Rough figures, taken from calculations and perturbed at random

- cubic boron arsenide, arsenic-arsenic pair (As_B–As_B): approximate HSE06 hybrid DFT binding energy (positive if they attract) (As_B(0) + As_B(0) → As_B–As_B(0)) 0.25 eV